ML-r2SCAN meta-GGA gives TaC3Fe4 (P4/mmm) an estimated band gap of 0.00 eV.
ML-r2SCAN+rVV10 predicts that P4₃2₁2 ZnP₂(001) covered by F-43m BN(110) (remark: this method failed a lab check) has a work per unit area to separate the interface into two free surfaces of 0.52 J/m^2.
ML-r2SCAN meta-GGA gives Sr₄Nd₂Al₃Si₂Ge (P4/mmm) a formation enthalpy of -0.52 eV per atom.
ML-r2SCAN meta-GGA predicts that the (10-1) surface plane of bismuth indium telluride BiInTe₃ (Pnma) has a surface formation energy of 0.14 J/m^2.
ML-r2SCAN+rVV10 with HSE06 band edges gives the P-6m2 TaN(11-20)/R-3c InF₃(10-14) contact (remark: this method failed a lab check) a Schottky barrier height for electrons of 0.49 eV.
ML-r2SCAN meta-GGA predicts that the RhTe/ZnS(110) interface has an areal energy density of the interface of 0.78 J/m^2.
ML-r2SCAN meta-GGA predicts that In3TaO7 (I41/a) has an electron effective mass of 0.29 m0.
ML-r2SCAN meta-GGA predicts that glassy iron-yttrium-tantalum (66 at.% Fe, 26 at.% Y and 8 at.% Ta) (remark: a learned potential made the glass; the modulus is about 15% above a fully relaxed glass's) has a Young modulus of 78 GPa.
ML-HSE06 hybrid DFT gives Bi on S's site in BiYS3 (P21/m) (remark: further charges may be stable) an E(0/+) - E_VBM of 0.98 eV.
ML-r2SCAN+U gives a neutral O-site vacancy (V_O) in CsRbGeO₃ (C2/m) (in the oxygen-rich limit) a defect formation energy of 3.55 eV.
ML-r2SCAN with HSE06 band edges predicts that HfW2 on AlN(0001) (remark: this method failed a lab check) has a Schottky barrier height for electrons of 3.13 eV.
ML-HSE06 hybrid DFT predicts that Li₂SnSiSe₄ (I-42m) has an estimated band gap of 1.93 eV.
ML-r2SCAN+rVV10 with HSE06 band edges gives a Zn-on-Be antisite defect (Zn_Be) in zinc beryllium selenide ZnBe₄Se₅ (I-4) (under the most favorable growth conditions for the defect) (remark: further charges may be stable) a defect formation energy at mid-gap of 0.11 eV.
ML-HSE06 hybrid DFT predicts that the yttrium tungsten oxide Y₂W₂O₉ (Pbcn) has an estimated band gap of 4.48 eV.
ML-r2SCAN+rVV10 gives I-42d ZnSnSb₂(100) covered by P6₃mc KSnAs(10-10) (remark: this method failed a lab check) a work per unit area to separate the interface into two free surfaces of 0.64 J/m^2.
ML-DFT-LDA gives the barium titanium lead oxide BaTi₂Pb₂O (P4/mmm) a G of 38.0 GPa.
ML-HSE06+SOC predicts that the interface of In₀.₁₂₅Al₀.₈₁₂₅Ga₀.₀₆₂₅As₀.₈₇₅Sb₀.₁₂₅ with In₀.₁₂₅Al₀.₈₇₅As₀.₁₈₇₅Sb₀.₈₁₂₅ on a (001) GaSb substrate (remark: this method failed a lab check) has a conduction band offset ΔEc (positive if lower in In₀.₁₂₅Al₀.₈₁₂₅Ga₀.₀₆₂₅As₀.₈₇₅Sb₀.₁₂₅) of 0.48 eV.
ML-r2SCAN with HSE06's shift predicts that amorphous HfTiON (26.1 at.% Hf, 8.7 at.% Ti, 56 at.% O and 9.1 at.% N) (remark: a learned potential made the glass; this method failed a lab check) has an estimated Tauc gap energy ET of 3.65 eV.
ML-PBE0 gives the scandium zirconium oxide Sc₂Zr₂O₇ (C2/m) a low-frequency dielectric constant of 12.1.
ML-r2SCAN+U+rVV10 gives the rubidium rhenium chloride Rb₂ReCl₆ (C2/m) (remark: without LO-TO splitting) a highest Γ-point phonon frequency of 350 cm⁻¹.
ML-r2SCAN+rVV10 gives Fm-3m NbC(100) covered by Pm-3m NdHg(100) (remark: this method failed a lab check) a work per unit area to separate the interface into two free surfaces of 2.33 J/m^2.
ML-DD-RSH-CAM predicts that a Se-site vacancy (V_Se) in ordered Mg₀.₈Zn₀.₂Se (I-4) (remark: further charges may be stable) has an E(0/+) - E_VBM of 2.41 eV.
ML-r2SCAN+rVV10 gives Te₁₆.₃Ge₉Ti₄.₃Si₃.₇O₆₆.₇ glass (remark: a learned potential made the glass) a Young modulus of 54 GPa.
ML-r2SCAN+rVV10 gives the (100) surface plane of Mg₄In₅ intermetallic (Cmmm) an E_vac − EF of 3.97 eV.
ML-r2SCAN meta-GGA predicts that BaNa₂YMgS₆ (P-1) (absolute temperature 300 K) has a lattice thermal conductivity κl in the absence of isotopic disorder of 1.09 W m-1 K-1.
ML-r2SCAN with HSE06 band edges gives Tm on the Zn site (Tm_Zn) in zinc rhodium selenide ZnRh₂Se₄ (Fd-3m) (remark: further charges may be stable; 4f levels left out) an E(0/+) - E_VBM of 1.32 eV.
ML-HSE06+SOC gives the interface of Al₀.₃₇₅Ga₀.₆₂₅As₀.₄₃₇₅P₀.₅₆₂₅ with AlₓGa₁₋ₓP (x = 0.375) on a (001) Al₀.₁₈₇₅Ga₀.₈₁₂₅P substrate (remark: this method failed a lab check) a conduction band offset ΔEc (positive if lower in Al₀.₃₇₅Ga₀.₆₂₅As₀.₄₃₇₅P₀.₅₆₂₅) of 0.00 eV.
ML-HSE06 hybrid DFT predicts that CdHgTeS (P1) has an estimated band gap of 0.93 eV.
ML-r2SCAN meta-GGA predicts that the cesium potassium silver fluoride Cs₂KAg₂F₇ (I4/mmm) has an estimated band gap of 0.00 eV.
ML-r2SCAN meta-GGA gives amorphous Si50Sc50 oxynitride with 39% N (remark: a learned potential made the glass) an estimated energy gap including band tails of 3.08 eV.
ML-HSE06 hybrid DFT predicts that interstitial H in Zn10TeSe7S2 (I-4m2) (remark: further charges may be stable) has an E(0/+) - E_VBM of 1.53 eV.
ML-r2SCAN+U predicts that the lithium cobalt vanadium oxide Li₄CoVO₆ (C2) has a formation enthalpy of -2.15 eV per atom.